| Crystal | Symmetry | Case | Method | Remark | Result |
|---|---|---|---|---|---|
| Ca$_4$CdTe$_5$ | No. 166 | - | ML-r2SCAN+rVV10 | - | bulk elastic modulus 43 GPa |
| Ag$_5$InGe | No. 123 | - | ML-r2SCAN meta-GGA | - | heat of formation 0.1 eV atom⁻¹ |
| luzonite-type In$_{0.25}$Ga$_{0.75}$N | - | H at an interstitial site, defect formation energy minimized over growth conditions | ML-r2SCAN with HSE06 band edges | further charges may be stable | formation energy (E$_F$ = E$_g$/2) 0.9 eV |
| a-Si$_{0.7}$Zr$_{0.3}$O$_2$/monolayer WS$_2$ | - | - | ML-r2SCAN with hybrid band edges | a learned potential made the glass; this method failed a lab check | conduction band lineup (Si$_{0.7}$Zr$_{0.3}$O$_2$ measured from WS$_2$) 2.2 eV |
| amorphous Hf$_{0.68}$Lu$_{0.32}$O$_x$N$_y$ (N/(N+O) = 0.51) | - | - | ML-r2SCAN+rVV10 | a learned potential made the glass | mass per unit volume 9.9 g/cc |
| (010) KNdP$_2$S$_7$ surface | No. 14 | from the bulk band edges | ML-HSE06 hybrid DFT | 4f levels left out | ionisation energy 6.3 eV |
| RaIn$_2$(P$_2$O$_7$)$_2$ | No. 15 | - | ML-r2SCAN meta-GGA | - | heat of formation -2.5 eV atom⁻¹ |
| CoNi$_2$Cu$_2$ | No. 164 | - | ML-r2SCAN meta-GGA | - | bulk elastic modulus 191 GPa |
| Zn$_8$Ga$_2$As | No. 71 | - | ML-r2SCAN meta-GGA | - | plasma frequency 6.5 eV |
| amorphous Ge$_{27}$S$_{57}$Si$_{16}$ | - | - | ML-r2SCAN+D3 | a learned potential made the glass | energy of formation per atom -0.4 eV atom⁻¹ |
| Ag$_6$AuIn | No. 187 | - | ML-r2SCAN meta-GGA | - | heat of formation -0.1 eV atom⁻¹ |
| Mg$_3$Ba deposited on a-ZrO$_2$ | - | - | ML-r2SCAN meta-GGA | a learned potential made the glass | unrelaxed work of separation 2.1 J/m^2 |
| SrHo$_2$S$_4$ | No. 62 | diffusion of interstitial Sr, ion charge: 1, path: the easiest | ML-r2SCAN on a learned potential's paths | - | migration barrier 1.1 eV |
| a-Si$_{0.6}$Zn$_{0.4}$O$_{1.6}$/monolayer WS$_2$ | - | - | ML-r2SCAN with hybrid band edges | a learned potential made the glass; this method failed a lab check | conduction band lineup (Si$_{0.6}$Zn$_{0.4}$O$_{1.6}$ measured from WS$_2$) 1.5 eV |
| SiNH | Pmm2 | - | ML-HSE06 hybrid DFT | - | predicted bandgap 5.2 eV |
| InS(010)/tetragonal GeO$_2$(110) heterointerface | - | - | ML-r2SCAN+rVV10 with HSE06 band edges | - | valence band lineup (InS measured from GeO$_2$) 2.1 eV |
| In(101)/CsGeI$_3$(11-20) interface | - | - | ML-r2SCAN+rVV10 | this method failed a lab check | ideal work of separation 0.2 J/m^2 |
| amorphous Zr$_{0.43}$La$_{0.35}$Ge$_{0.22}$O$_{1.825}$ | - | - | ML-r2SCAN+rVV10 | a learned potential made the glass | mass per unit volume 5.5 g/cc |
| amorphous Zr$_{0.52}$Ta$_{0.32}$Ge$_{0.16}$O$_{2.16}$ | - | - | ML-r2SCAN+rVV10 | a learned potential made the glass | ΔE$_{form}$ -3.1 eV atom⁻¹ |
| V$_3$Pt contact on CdZnTe$_2$(110) | - | - | ML-r2SCAN meta-GGA | - | γ$_{int}$ 1.3 J/m^2 |
| La7Sc3TlSb14Rh35 | Immm | (103) surface | an ML model of the study of adsorption in HSE06 (starting from r2SCAN's structures) | - | energy of chlorine adsorption with the Heyd–Scuseria–Ernzerhof (HSE06) functional -2.0 eV |
| (100) ThZnBiPd$_4$ surface | No. 123 | - | ML-r2SCAN meta-GGA | - | surface energy γ 0.9 J/m^2 |
| PtGeSe(010)/Ba$_3$In$_2$O$_6$(001) heterointerface, coincidence cell 2 | - | - | ML-r2SCAN+rVV10 with HSE06 band edges | - | valence band lineup (PtGeSe measured from Ba$_3$In$_2$O$_6$) 0.2 eV |
| amorphous Ge$_{41}$Sb$_{14}$Se$_{37}$Te$_8$ | - | - | ML-r2SCAN+rVV10 | a learned potential made the glass | mass per unit volume 5.1 g/cc |